{"formula": "intermetallic YSc3Cu6Pd2", "sg": "P4/mmm, #123", "xc": "ML-r²SCAN", "estimated energy gap [eV]": 0.00}
{"formula": "V2CoAs2Ru10", "sg": "R-3m, #166", "xc": "ML-r²SCAN", "bulk elastic modulus [GPa]": 266}
{"formula": "intermetallic Mg4RhCu", "sg": "P4/nbm, #125", "case": "neutral V_Cu, Cu-rich", "xc": "ML-r²SCAN", "formation enthalpy [eV]": 0.59}
{"formula": "(103) K21Sn8Po22 surface", "sg": "P42mc, #105", "xc": "an ML model of the study of adsorption in HSE06+D4 (starting from r²SCAN's structures)", "adsorption energy ΔE_F calculated with HSE06+D4 [eV]": -1.15}
{"formula": "RuMo2Se4 (ruthenium molybdenum selenide)", "sg": "P-1, #2", "case": "P_Se", "xc": "ML-r²SCAN with HSE06 band edges", "remark": "further charges may be stable", "ε(-1/0) − Ev [eV]": 0.20}
{"formula": "Imma Zn2SnO4(010) [spinel (110)] on P-4m2 CdZnTe2(112) [zincblende (110)]", "xc": "ML-r²SCAN+rVV10 with HSE06 band edges", "VBO (Zn2SnO4 − CdZnTe2) [eV]": -2.09}
{"formula": "Ti3N (titanium nitride)", "sg": "Cmcm, #63", "case": "(001) slab", "xc": "an ML model of the study of adsorption in HSE06 (starting from r²SCAN's structures)", "HSE06-calculated hydrogen adsorption energy ΔE_H [eV]": -1.50}
{"formula": "I-4 Ni3P(100) on R-3 In6WO12(12-3-1)", "xc": "ML-r²SCAN+rVV10 with HSE06 band edges", "remark": "this method failed a lab check", "Ec − EF at the interface [eV]": 0.44}
{"formula": "junction between Cd0.5Zn0.5Te and Ga0.3125Al0.6875Sb on a (110) ZnTe substrate", "xc": "ML-HSE06+SOC", "remark": "this method failed a lab check", "VBO (Zn0.5Cd0.5Te − Al0.6875Ga0.3125Sb) [eV]": -0.42}
{"formula": "(10-11) intermetallic IrTi2 surface", "sg": "P6/mmm, #191", "xc": "ML-r²SCAN", "r²SCAN ΔE_ads(S) [eV]": -3.43}
{"formula": "Cd4TlAs3 (cadmium thallium arsenide)", "sg": "R-3m, #166", "xc": "ML-r²SCAN", "bulk elastic modulus [GPa]": 45.2}
{"formula": "V4AlC2P", "sg": "P-6m2, #187", "xc": "ML-r²SCAN", "E_f [eV per atom]": -0.70}
{"formula": "Hf5Ta4Sb8 (hafnium tantalum antimonide)", "sg": "P63mc, #186", "xc": "ML-PBEsol", "shear modulus G [GPa]": 64}
{"formula": "junction between In0.125Al0.875As0.25Sb0.75 and In0.375Al0.5Ga0.125As0.875P0.125 on a (001) GaAs substrate", "xc": "ML-HSE06+SOC", "remark": "this method failed a lab check", "VBO (In0.125Al0.875As0.25Sb0.75 − In0.375Al0.5Ga0.125As0.875P0.125) [eV]": 0.83}
{"formula": "BiMgSiF9", "sg": "Pm, #6", "xc": "ML-r²SCAN", "conduction-band effective mass [mₑ]": 1.48}
{"formula": "α-Ga(001) on top of monoclinic B4C(010), coincidence cell 2", "xc": "ML-r²SCAN+rVV10", "remark": "this method failed a lab check", "work of interfacial separation [J/m²]": 3.07}
{"formula": "rutile-structured TiO2(100)/Cu(111) interface", "xc": "ML-r²SCAN+rVV10 with HSE06 band edges", "Ec − EF at the interface [eV]": 0.28}
{"formula": "cubic CdS(110) grown on cubic BP(110)", "xc": "ML-r²SCAN+rVV10 with HSE06 band edges", "VBO (CdS − BP) [eV]": -1.34}
{"formula": "amorphous Pb70Fe30 oxide", "xc": "ML-r²SCAN with HSE06's shift", "remark": "a learned potential made the glass; this method failed a lab check", "estimated Tauc bandgap Eg [eV]": 2.83}
{"formula": "Ra2PbO3 (radium lead oxide)", "sg": "P-1, #2", "case": "(-111) slab", "xc": "ML-r²SCAN", "ionization potential (IP) [eV]": 3.54}
{"formula": "glassy Ge0.87Sc0.13O1.36N0.38", "xc": "ML-r²SCAN", "remark": "a learned potential made the glass", "estimated band gap including tail states [eV]": 2.83}
{"formula": "monolayer WSSe (S side down) on NbSe2", "xc": "ML-r²SCAN+rVV10", "unrelaxed work of adhesion [J/m²]": 0.30}
{"formula": "CdTeS", "sg": "P213", "xc": "ML-r²SCAN", "r2SCAN electronic dielectric constant": 10.4}
{"formula": "HgP2Pb3Cl2O8", "sg": "P-31m, #162", "xc": "ML-HSE06, on the structure from r²SCAN", "optical dielectric constant ε∞ calculated with HSE06": 3.86}
{"formula": "amorphous Ge54S32W14 oxide", "xc": "ML-r²SCAN+rVV10", "remark": "a learned potential made the glass", "Young's modulus of elasticity [GPa]": 44.0}
{"formula": "Y2OS2", "sg": "Cmc21, #36", "case": "at a temperature of 300 K", "xc": "ML-r²SCAN", "kL (no isotope scattering) [W/(m K)]": 3.7}
{"formula": "RuIr3", "sg": "I4/mmm", "case": "(110) surface", "xc": "ML-r²SCAN", "workfunction [eV]": 4.90}
{"formula": "MgZn2S3 (magnesium zinc sulfide)", "sg": "Imm2, #44", "xc": "ML-r²SCAN and r²SCAN+rVV10", "total (electronic + ionic) dielectric constant": 7.7}
{"formula": "Er5Si3/GaN(000-1) stack", "xc": "ML-r²SCAN with HSE06 band edges", "remark": "this method failed a lab check; 4f levels left out", "Ec − EF at the interface [eV]": 0.54}
{"formula": "Sr2Ge2Se5", "sg": "P21/c", "case": "F on Se's site, in the growth that favours it most", "xc": "ML-r²SCAN+rVV10 with HSE06 band edges", "remark": "further charges may be stable", "defect formation enthalpy with the Fermi energy at midgap [eV]": 1.12}
{"formula": "N-ended ε-TaN-structured TaN(11−21)/NiAl(110) interface", "xc": "ML-r²SCAN+rVV10", "remark": "this method failed a lab check", "work of separation (WoS) [J/m²]": 2.54}
{"formula": "Co2NiRh4O9 (cobalt nickel rhodium oxide)", "sg": "P1, #1", "xc": "ML-r²SCAN+U", "shear modulus G [GPa]": 61}